BaRu2O6 (space group P42/mnm, #136), interchange of one Ba atom and one Ru atom, charge: 0 by ML-DFT-r2SCAN -> energy to exchange two nearby atoms 5.0 eV